Rough figures, taken from calculations and perturbed at random

{"formula": "CdTe", "sg": "F-43m", "case": "interstitial tantalum diffusion, zinc-blende, charge +2, unpaired electrons: 3", "xc": "approximate r2SCAN", "remark": "The search reached its limit of time before it had tried every likely hop, so a lower path is likelier than usual; If the spin changes on the way, to 1 unpaired electrons, the barrier in r2SCAN could be as low as 0.87 eV", "kinetic barrier to long-range diffusion (in all three dimensions) [eV]": 1.02}
{"formula": "HfO2", "sg": "Pca21", "case": "interstitial Au diffusion, polar orthorhombic, charge -1", "xc": "approximate r2SCAN", "remark": "In r2SCAN a form with the displaced host atom further from the guest, or the host further rearranged, lies up to 0.1 eV below the lowest compact form", "kinetic barrier to long-range diffusion (along [0 0 1]) [eV]": 1.24}
{"formula": "AlAs", "sg": "F-43m", "case": "-1 state of the interstitial F atom, zinc-blende", "xc": "approximate HSE06", "migration barrier (in all three dimensions) [eV]": 1.67}
{"formula": "La2O3", "sg": "P-3m1", "case": "Mn migration by the interstitial mechanism, hexagonal, charge +2, unpaired electrons: 5", "xc": "approximate r2SCAN", "remark": "The lowest form's or the saddle's largest moves, in the smaller cell and then in HSE06, add up to over 0.8 Å, so HSE06's value is less sure", "activation energy for migration (within the (0 0 1) plane) [eV]": 0.46}
{"formula": "Ge", "sg": "Fd-3m", "case": "interstitial Mn atom in charge state +2, diamond-cubic, unpaired electrons: 5", "xc": "approximate HSE06", "energy barrier for diffusion (excluding formation) (in all three dimensions) [eV]": 0.72}